Machine-learning estimates, not calculations

cubic YB12(100) with a tetragonal MnGa(001) overlayer / ML-predicted r2SCAN+rVV10 / ideal work of separation (W_sep) 4.5 J/m^2
hexagonal ThNi2(0001) with a hexagonal Ti3Al(10-10) overlayer / ML-predicted r2SCAN+rVV10 / ideal work of separation (W_sep) 4.5 J/m^2
orthorhombic Mg2PN3(100) with an orthorhombic Co2Si(001) overlayer / ML-predicted r2SCAN+rVV10 (remark: this method failed a lab check: work of separation) / ideal work of separation (W_sep) 1.3 J/m^2
Pnma PdGe(111) on P-3m1 SnSe2(0001) / ML-predicted r2SCAN+rVV10 (remark: this method failed a lab check: work of separation) / ideal work of separation (W_sep) 1 J/m^2